Neural-network predictions (not calculations):

* amorphous gallium-silicon-selenium (25 at.% Ga, 15 at.% Si and 60 at.% Se): ML-r2SCAN+D3 (remark: a learned potential made the glass) estimated band gap E_g excluding band-tail states 2.09 eV
* amorphous Si-Al-Sr-Ti-O (cation ratio Si:Al:Sr:Ti = 41:28:22:9): ML-DFT (r2SCAN) (remark: a learned potential made the glass) estimated electronic gap counting tail states 3.54 eV
* amorphous Ge33Se42Te25: ML-hybrid DFT (HSE06) (remark: a learned potential made the glass) estimated band gap E_g excluding band-tail states 1.69 eV
* amorphous gallium-germanium-tellurium-selenium (8 at.% Ga, 5 at.% Ge, 43 at.% Te and 44 at.% Se): ML-r2SCAN+D3 (remark: a learned potential made the glass) estimated band gap E_g excluding band-tail states 1.06 eV